rankinite (Ca3Si2O7), H_i
functional: an ML model of the study of a defect (r2SCAN, against HSE06's band edges)
remark: further charges may be stable
energy of formation of the defect with the Fermi energy at the gap centre, in the growth limit that favours it: 1.16 eV